Neural-network predictions for real and hypothetical materials (not calculations)

K2Cu2HfTe4 (space group C222) | ML-DFT-r2SCAN | effective mass of electrons 0.64 mₑ
C<sub>4</sub>H<sub>4</sub>O<sub>4</sub>Pb (space group P2<sub>1</sub>/c) | ML-r2SCAN+rVV10 | effective mass of electrons 2.18 mₑ
CuP4 (space group C2221) | ML-DFT-r2SCAN | effective mass of electrons 0.66 mₑ
WNCl<sub>3</sub> (tungsten nitride trichloride) (space group I-43m) | ML-r2SCAN+rVV10 | effective mass of electrons 2.8 mₑ
Sr6Pa3Mo3O20 (space group Pmm2) | ML-r2SCAN+U | effective mass of electrons 3.1 mₑ
Nb<sub>2</sub>Mn<sub>3</sub>Ca<sub>2</sub>Sr<sub>7</sub>O<sub>20</sub> (space group R-3m) | ML-r2SCAN+U | effective mass of electrons 2.37 mₑ
C<sub>8</sub>H<sub>15</sub>NO<sub>6</sub> (space group P1) | ML-r2SCAN+rVV10 | effective mass of electrons 7.6 mₑ
In2CoOF7 (space group P63mc) | ML-r2SCAN+U | effective mass of electrons 16.8 mₑ